The (201) surface of NaNiO$_6$WY (space group P2$_1$/m) was studied in ML-r2SCAN+U, where its estimated surface band gap equals 2.57 eV. Within ML-r2SCAN+U, the (10-10) surface of Ca$_3$Mo$_2$O$_{14}$Si$_4$ (space group P321) is found to have an estimated surface band gap of 2.15 eV. Within ML-r2SCAN+U, the (20-25) surface of MgMo$_2$O$_7$ (space group R-3) is found to have an estimated surface band gap of 3.90 eV. The (10-1) surface of Ce$_2$I$_6$Ni$_9$O$_{32}$ (space group P2$_1$/c) was studied in ML-r2SCAN, where its estimated surface band gap equals 0.62 eV. Within ML-r2SCAN+rVV10, the (111) surface of O$_8$V$_2$W (space group Cmm2) is found to have an estimated surface band gap of 0.91 eV. The (110) surface of SeSr (space group Pm-3m) was studied in ML-r2SCAN+rVV10, where its estimated surface band gap equals 1.51 eV. The (11-20) surface of AlAsMgTe (space group R3m) was studied in ML-r2SCAN+rVV10, where its estimated surface band gap equals 1.75 eV. The (10-17) surface of SnS2 (space group R-3m) was studied in ML-r2SCAN+rVV10, where its estimated surface band gap equals 1.40 eV.